# Predictions of a model fitted to DFT (not calculations)

Calculations on the V_O defect in Sn(SO₃)₂ [P2₁/c, monoclinic] (at the allowed chemical potentials that minimize its formation energy) with ML-r2SCAN with HSE06 band edges (remark: further charges may be stable) yield a formation energy (charge +1, Fermi level at VBM) of -0.27 eV. Calculations on the W_Ta defect in Ra₄Ta₂O₉ [P6₃/m, hexagonal] (at the allowed chemical potentials that minimize its formation energy) with ML-r2SCAN with HSE06 band edges (remark: further charges may be stable) yield a formation energy (charge +1, Fermi level at VBM) of -2.91 eV. Calculations on the Hᵢ defect in Lu₅GaS₉ [P1̄, triclinic] (at the allowed chemical potentials that minimize its formation energy) with ML-r2SCAN with HSE06 band edges (remark: further charges may be stable) yield a formation energy (charge +1, Fermi level at VBM) of -0.16 eV. With ML-r2SCAN with HSE06 band edges, we obtain for the Ir_Zn defect in Dy₂ZnS₄ [Pnma, orthorhombic] (at the allowed chemical potentials that minimize its formation energy) (remark: further charges may be stable) a formation energy (charge +1, Fermi level at VBM) of -0.07 eV. Calculations on Sb vacancy in RaZn(SbO4)F [C2/c] (in the growth that favours it most) with ML-r2SCAN with HSE06 band edges (remark: further charges may be stable) yield a formation energy (charge +1, Fermi level at VBM) of 4.97 eV. With ML-r2SCAN with HSE06 band edges, we obtain for the V_Na defect in NaNbF₆ [R3̄, rhombohedral] (at the allowed chemical potentials that minimize its formation energy) (remark: further charges may be stable) a formation energy (charge +1, Fermi level at VBM) of 1.15 eV. Calculations on the F_Se defect in CsAs₂Se₃ [Pnma, orthorhombic] (at the allowed chemical potentials that minimize its formation energy) with ML-r2SCAN+rVV10 with HSE06 band edges (remark: further charges may be stable) yield a formation energy (charge +1, Fermi level at VBM) of -0.10 eV. Calculations on the As_In defect in InAl₂As₃ [Cc, monoclinic] (at the allowed chemical potentials that minimize its formation energy) with ML-r2SCAN with HSE06 band edges (remark: further charges may be stable) yield a formation energy (charge +1, Fermi level at VBM) of 0.70 eV. Calculations on the V_W defect in AgWO₄ [P2/c, monoclinic] (at the allowed chemical potentials that minimize its formation energy) with ML-r2SCAN with HSE06 band edges (remark: further charges may be stable) yield a formation energy (charge +1, Fermi level at VBM) of 5.55 eV. With ML-r2SCAN with HSE06 band edges, we obtain for the Te_N defect in Hf₂N₂Te [P321, trigonal] (at the allowed chemical potentials that minimize its formation energy) (remark: further charges may be stable) a formation energy (charge +1, Fermi level at VBM) of 3.15 eV. With ML-r2SCAN with HSE06 band edges, we obtain for Sn on Bi's site in Bi14Mo5O36 [C2] (in the growth that favours it most) (remark: further charges may be stable) a formation energy (charge +1, Fermi level at VBM) of -0.49 eV. Calculations on interstitial H in Tl2P3Cl [C2/c] (in the growth that favours it most) with ML-r2SCAN with HSE06 band edges (remark: further charges may be stable) yield a formation energy (charge +1, Fermi level at VBM) of 0.43 eV.